ML estimates for materials that may not exist.

Formula  Method  Result
Ag2BaSnS4(001)/BaAl2O4(10-10) interface, coincidence cell 2  ML-r²SCAN+rVV10 with HSE06 band edges  valence band offset ΔE_v (positive if lower in BaAl2O4) 3.14 eV
Fm-3m SrS(100) on I41/a SrMoO4(001)  ML-r²SCAN+rVV10 with HSE06 band edges  valence band offset ΔE_v (positive if lower in SrMoO4) 2.80 eV
SrF2(111)/InAs(111)A interface  ML-r²SCAN+rVV10 with HSE06 band edges  valence band offset ΔE_v (positive if lower in InAs) -5.80 eV
Pca21 CoAsS(010) on I4/mmm Ca4P2O(001)  ML-r²SCAN+rVV10 with HSE06 band edges  valence band offset ΔE_v (positive if lower in Ca4P2O) -0.40 eV